# Output of a DFT surrogate for materials that may not exist

NiSrGe (Cmc21) was studied in ML-r2SCAN meta-GGA, where its absorptive part of the interband relative permittivity at 1 eV equals 27.

Within ML-r2SCAN+rVV10, SrTe2BiSb (P4/nmm) is found to have an absorptive part of the interband relative permittivity at 1 eV of 29.

Within ML-r2SCAN meta-GGA, CuBaSiAs (R-3) is found to have an absorptive part of the interband relative permittivity at 1 eV of 11.

ZnFeSc2C (P4/mmm) was studied in ML-r2SCAN meta-GGA, where its absorptive part of the interband relative permittivity at 1 eV equals 24.

Sc4SnC2Se (P-6m2) was studied in ML-r2SCAN meta-GGA, where its absorptive part of the interband relative permittivity at 1 eV equals 11.

Cu4Ca3SrB2 (C2/c) was studied in ML-r2SCAN meta-GGA, where its absorptive part of the interband relative permittivity at 1 eV equals 28.

NiLu2B6 (Pbam) was studied in ML-r2SCAN meta-GGA, where its absorptive part of the interband relative permittivity at 1 eV equals 24.

Within ML-r2SCAN meta-GGA, Ge3MoN4 (Pnc2) is found to have an absorptive part of the interband relative permittivity at 1 eV of 2.8.